Surrogate-model predictions

- C (Fd-3m), As migration by the interstitial mechanism, diamond-cubic, charge 0: estimated HSE06 migration barrier 4.33 eV
- wurtzite GaN, interstitial fluorine paired with a potassium atom at an interstitial site: surrogate HSE06 binding energy (positive if they attract) (Fermi level at the conduction band's bottom) 0.87 eV
- CdTe (F-43m), +1 state of diffusing Au interstitials, zinc-blende: surrogate HSE06 migration enthalpy 0.47 eV
- monoclinic HfO2, Fe at an interstitial site directly beside Ba occupying one Hf site: ML-HSE06 binding energy (Fermi level at mid-gap) 0.97 eV
- w-AlN, W_Al substitution beside lithium at an aluminum site: ML-HSE06 binding energy (positive if they attract) (between neutral defects) 5.78 eV
- HfZrO4 (Pc), Ge_Zr substitution paired with the zirconium vacancy, an ordered alloy: surrogate HSE06 (remark: shallow levels aren't counted) transition level above valence band (0/-1) 1.62 eV
- alpha-Al2O3 (R-3c), extra, interstitial C atom beside La in place of one Al atom: ML-HSE06 binding energy (positive if they attract) (between neutral defects) 0.54 eV
- 4H-SiC, complex of sulfur in place of one silicon atom and a lithium interstitial: ML-estimated HSE06 complex binding energy, S_Si(+2) + Li_i(+1) → S_Si–Li_i(+3) -0.85 eV
- zinc-blende GaAs, complex of the Mn-on-Ga substitution and a single Ni interstitial at nearest-neighbour separation: ML-predicted HSE06 (remark: shallow levels aren't counted) energy of the 0/-1 transition above the valence band top 0.56 eV
- monoclinic ZrO2, Cr at an interstitial site and one H atom in an interstitial position side by side: estimated HSE06 binding energy associated with Cr_i(0) + H_i(-1) → Cr_i–H_i(-1) 0.52 eV